WRh$_{3}$ contact to In$_{2}$AsP (001) by ML-r²SCAN with HSE06 band edges (remark: this method failed a lab check) -> Schottky barrier Φ$_{n}$ 0.08 eV
NiSb contact to diamond (001) by ML-r²SCAN with HSE06 band edges (remark: this method failed a lab check) -> Schottky barrier Φ$_{n}$ 4.48 eV
Nb$_{3}$Ge contact to α-Ga$_{2}$O$_{3}$ (0001) by ML-r²SCAN with HSE06 band edges (remark: this method failed a lab check) -> Schottky barrier Φ$_{n}$ 0.53 eV
Ta5Si3 on c-BN(001) by ML-r²SCAN with HSE06 band edges (remark: this method failed a lab check) -> Schottky barrier Φ$_{n}$ 3.10 eV
Hf2Si on GaSb(001) by ML-r²SCAN with HSE06 band edges (remark: this method failed a lab check) -> Schottky barrier Φ$_{n}$ 0.42 eV
V contact to diamond (110) by ML-r²SCAN with HSE06 band edges (remark: this method failed a lab check) -> Schottky barrier Φ$_{n}$ 4.32 eV
NbSn$_{2}$ contact to GaN (0001) by ML-r²SCAN with HSE06 band edges (remark: this method failed a lab check) -> Schottky barrier Φ$_{n}$ 0.59 eV
GdB$_{6}$ contact to Ge (001) by ML-r²SCAN with HSE06 band edges (remark: this method failed a lab check; 4f levels left out) -> Schottky barrier Φ$_{n}$ 0.40 eV
NbPd$_{3}$ contact to InAs (001) by ML-r²SCAN with HSE06 band edges (remark: this method failed a lab check) -> Schottky barrier Φ$_{n}$ -0.31 eV
LuSi contact to ZnO (000-1) by ML-r²SCAN with HSE06 band edges (remark: this method failed a lab check) -> Schottky barrier Φ$_{n}$ -0.10 eV
Nb$_{3}$Au contact to BeTe (001) by ML-r²SCAN with HSE06 band edges (remark: this method failed a lab check) -> Schottky barrier Φ$_{n}$ 1.93 eV
OsO$_{2}$ contact to N-terminated diamond (001) by ML-r²SCAN with HSE06 band edges (remark: this method failed a lab check) -> Schottky barrier Φ$_{n}$ 3.38 eV
Y3Au2 on GaN(000-1) by ML-r²SCAN with HSE06 band edges (remark: this method failed a lab check) -> Schottky barrier Φ$_{n}$ 0.58 eV
VB$_{2}$ contact to Ge (111) by ML-r²SCAN with HSE06 band edges (remark: this method failed a lab check) -> Schottky barrier Φ$_{n}$ 0.67 eV
Nb$_{3}$Os contact to ZnO (000-1) by ML-r²SCAN with HSE06 band edges (remark: this method failed a lab check) -> Schottky barrier Φ$_{n}$ 0.17 eV
Sc$_{5}$Sn$_{3}$ contact to AlGaN$_{2}$ (000-1) by ML-r²SCAN with HSE06 band edges (remark: this method failed a lab check) -> Schottky barrier Φ$_{n}$ 1.50 eV